Estimated by a model fitted to DFT

Sc3InN(100) [Pm-3m]/zirconium dihydride (112) [I4/mmm] interface
functional: ML-r²SCAN+rVV10
work of separation W_sep: 2.08 J/m^2

Fm-3m DyH2(110) on F-43m YNiSb(110)
functional: ML-r²SCAN+rVV10
remark: this method failed a lab check: work of separation
work of separation W_sep: 1.63 J/m^2

calcium peroxide (001) [I4/mmm]/strontium zinc oxide (101) [Pnma] interface
functional: ML-r²SCAN+rVV10
work of separation W_sep: 0.95 J/m^2

NdPt2(110) [Fd-3m]/germanium(110) [Fd-3m] interface
functional: ML-r²SCAN+rVV10
remark: this method failed a lab check: work of separation
work of separation W_sep: 2.69 J/m^2

Nb5Te4(100) [I4/m]/cesium hexachlorostannate (110) [Fm-3m] interface
functional: ML-r²SCAN+rVV10
remark: this method failed a lab check: work of separation
work of separation W_sep: 0.44 J/m^2

strontium titanate (100) [Pm-3m]/copper niobium selenide (100) [P-43m] interface
functional: ML-r²SCAN+rVV10
work of separation W_sep: 0.99 J/m^2

calcium hydride bromide (001) [P4/nmm]/CaGe2O5(010) [P-1] interface
functional: ML-r²SCAN+rVV10
work of separation W_sep: 0.39 J/m^2

YRh2(111) [Fd-3m]/praseodymium oxysulfide (0001) [P-3m1] interface
functional: ML-r²SCAN+rVV10
remark: this method failed a lab check: work of separation
work of separation W_sep: 1.61 J/m^2

P6/mmm NbAu2(10-10) on Pnnm CrB4(101)
functional: ML-r²SCAN+rVV10
work of separation W_sep: 4.18 J/m^2

V8N(100) [P42/mnm]/lutetium oxide (110) [Ia-3] interface
functional: ML-r²SCAN+rVV10
remark: this method failed a lab check: work of separation
work of separation W_sep: 2.1 J/m^2

TiRu(100) [Pm-3m]/Ta2Se3(10-1) [P21/m] interface
functional: ML-r²SCAN+rVV10
work of separation W_sep: 2.33 J/m^2

MgAg(100) [Pm-3m]/Nb3Te4(10-10) [P63/m] interface
functional: ML-r²SCAN+rVV10
work of separation W_sep: 1.09 J/m^2

yttrium diboride (11-20) [P6/mmm]/TmAu(110) [Pm-3m] interface
functional: ML-r²SCAN+rVV10
work of separation W_sep: 2.44 J/m^2

P4/mmm MnGa(001) on Pm-3m NiAl(110)
functional: ML-r²SCAN+rVV10
work of separation W_sep: 3.41 J/m^2

Pm-3m VRh3(100) on Pm-3m K3AuO(100)
functional: ML-r²SCAN+rVV10
remark: this method failed a lab check: work of separation
work of separation W_sep: 1.22 J/m^2

Sr3BiN(110) [Pm-3m]/thorium disulfide (100) [Pnma] interface
functional: ML-r²SCAN+rVV10
work of separation W_sep: 0.97 J/m^2

copper indium diselenide (101) [I-42d]/Ba2ZnBi2(011) [Ibam] interface
functional: ML-r²SCAN+rVV10
work of separation W_sep: 1.02 J/m^2

yttrium monosilicide (001) [Cmcm]/RbLaS2(0001) [R-3m] interface
functional: ML-r²SCAN+rVV10
remark: this method failed a lab check: work of separation
work of separation W_sep: 0.2 J/m^2

Pm-3m SrTl(110) on P63/mmc AgAlO2(10-10)
functional: ML-r²SCAN+rVV10
remark: this method failed a lab check: work of separation
work of separation W_sep: 1.25 J/m^2

HoRh(111) [Pm-3m]/lead(II) oxide (100) [Pbcm] interface
functional: ML-r²SCAN+rVV10
remark: this method failed a lab check: work of separation
work of separation W_sep: 1.18 J/m^2

bismuth oxysulfide (021) [Pnnm]/dysprosium oxytelluride (102) [I4/mmm] interface
functional: ML-r²SCAN+rVV10
work of separation W_sep: 1.2 J/m^2

chromium tetraboride (101) [Pnnm]/Ni3Ge(100) [Pm-3m] interface
functional: ML-r²SCAN+rVV10
work of separation W_sep: 4.75 J/m^2

InGaO3(10-12) [P63/mmc]/ruthenium monosilicide (100) [P213] interface
functional: ML-r²SCAN+rVV10
work of separation W_sep: 1.93 J/m^2

Fm-3m VN(100) on Fm-3m ZrN(100)
functional: ML-r²SCAN+rVV10
work of separation W_sep: 1.82 J/m^2

F-43m InP(110) on P2/c InNbO4(110)
functional: ML-r²SCAN+rVV10
work of separation W_sep: 0.89 J/m^2

SnF3(110) [Fm-3m]/indium phosphide (110) [F-43m] interface
functional: ML-r²SCAN+rVV10
work of separation W_sep: 0.42 J/m^2

PdHg(101) [P4/mmm]/RbTmS2(10-11) [R-3m] interface
functional: ML-r²SCAN+rVV10
remark: this method failed a lab check: work of separation
work of separation W_sep: 0.74 J/m^2

Pt3Sn(111) on Nb2C(01−11) (anti-CdI2 structure)
functional: ML-r²SCAN+rVV10
remark: this method has passed no lab check, and failed one on pairs that react
work of separation W_sep: 3.46 J/m^2

terbium arsenate (100) [I41/amd]/silver iodide (110) [F-43m] interface
functional: ML-r²SCAN+rVV10
work of separation W_sep: 0.47 J/m^2

rhenium(0001)/rutile-structured silica(110) stack
functional: ML-r²SCAN+rVV10
remark: this method failed a lab check: a work of adhesion's change between two substrates
work of separation W_sep: 1.22 J/m^2

I4/mmm In(001) on R-3m Bi2GeTe4(0001)
functional: ML-r²SCAN+rVV10
remark: this method failed a lab check: work of separation
work of separation W_sep: 0.41 J/m^2

Co2MnGa(100) [Fm-3m]/magnesium germanium phosphide (001) [I-42d] interface
functional: ML-r²SCAN+rVV10
remark: this method failed a lab check: work of separation
work of separation W_sep: 3.18 J/m^2